Rough figures, taken from calculations and perturbed at random.

Turning to a substitutional W impurity at the Hf site neighboring a substitutional La impurity at the Zr site in ordered Hf$_{0.5}$Zr$_{0.5}$O$_2$ (Pc, No. 7, ordered alloy) (remark: La_Zr–W_Hf(-7) may not be converged; some electrons of La_Zr–W_Hf(-7) may be the host's own; the host may rearrange around La_Zr–W_Hf(-7)), the approximate HSE06 hybrid DFT metastable E(7−/6−) - E$_{VBM}$ amounts to about 5.14 eV.
Approximate HSE06 hybrid DFT puts the metastable E(+/2+) - E$_{VBM}$ for a substitutional C impurity at the O site neighboring a substitutional C impurity at the Al site in α-Al$_2$O$_3$ (remark: a level of C_Al–C_O may be missing) at about 2.47 eV.
Checked the approximate HSE06 hybrid DFT metastable E(7−/6−) - E$_{VBM}$ for a substitutional W impurity at the Hf site neighboring a substitutional Ga impurity at the Hf site in ordered Hf$_{0.5}$Zr$_{0.5}$O$_2$ (Pc, No. 7, ordered alloy) (remark: some electrons of Ga_Hf–W_Hf(-7) may be the host's own; Ga_Hf–W_Hf(-7) may not be converged; the host may rearrange around Ga_Hf–W_Hf(-7); a level of Ga_Hf–W_Hf may be missing) and got about 5.5 eV.
The approximate r2SCAN meta-GGA result for the metastable E(0/+) - E$_{VBM}$ of a vacancy of O next to a vacancy of O in wurtzite ZnO (P63mc) is about 0.93 eV.
Note that the approximate HSE06 hybrid DFT metastable E(2−/−) - E$_{VBM}$ for Ga on Hf's site next to N on O's site in HfZrO4 (Pc, an ordered alloy) is about 2.41 eV.
Note on a substitutional Ge impurity at the Y site in C-type Y$_2$O$_3$: metastable E(0/+) - E$_{VBM}$ with approximate r2SCAN meta-GGA is about 3.60 eV.
The approximate HSE06 hybrid DFT metastable E(0/+) - E$_{VBM}$ for a vacant P site neighboring a substitutional Sn impurity at the In site in InP is about 1.18 eV.
Approximate r2SCAN meta-GGA puts the metastable acceptor ionization energy (−/0) for interstitial N neighboring a H interstitial defect in AlN at about 4.85 eV.
With the approximate r2SCAN meta-GGA functional, the metastable E(2−/−) - E$_{VBM}$ for a substitutional Mg impurity at the Hf site neighboring a substitutional In impurity at the Hf site in monoclinic HfO$_2$ (P2$_1$/c, No. 14) works out to about 1.22 eV.
When a substitutional Ge impurity at the Si site neighboring a substitutional C impurity at the O site in quartz (SiO$_2$) (P3$_2$21, No. 154) (remark: C_O–Ge_Si can rearrange into a lower defect) is treated with approximate r2SCAN meta-GGA, the metastable E(0/+) - E$_{VBM}$ is 1.35 eV.
Density functional theory with approximate r2SCAN meta-GGA puts the metastable E(+/2+) - E$_{VBM}$ for a vacant As site neighboring a substitutional Sn impurity at the Ga site in GaAs (remark: Sn_Ga–v_As can rearrange into a lower defect) at about 0.71 eV.
In this work, the metastable E(2−/−) - E$_{VBM}$ for a substitutional Ge impurity at the Y site neighboring a substitutional Ge impurity at the Y site in C-type Y$_2$O$_3$ at the approximate HSE06 hybrid DFT level is about 3.41 eV.
Approximate HSE06 hybrid DFT metastable E(2+/3+) - E$_{VBM}$ for a substitutional Si impurity at the Hf site neighboring a substitutional N impurity at the O site in o-HfO$_2$ (Pca2$_1$, No. 29): about 1.8 eV.
